Rough figures, taken from calculations and perturbed at random

## monoclinic HfO2 [P21/c], Si_Hf-V_Hf complex
approximate HSE06 results
remark: Si_Hf–v_Hf can rearrange into a lower defect
complex binding energy, Si_Hf(0) + v_Hf(-3) → Si_Hf–v_Hf(-3): 2.37 eV